A fitted model's guesses for real and hypothetical materials (not first-principles results)

amorphous Ga8As13Si3S63Se13
functional: an ML model of a learned potential
density: 2.80 g/cm³

amorphous 68.3SiO<sub>2</sub>·17.1La<sub>2</sub>O<sub>3</sub>·4.9Y<sub>2</sub>O<sub>3</sub>·9.8TiO<sub>2</sub>
functional: an ML model of a learned potential
density: 3.84 g/cm³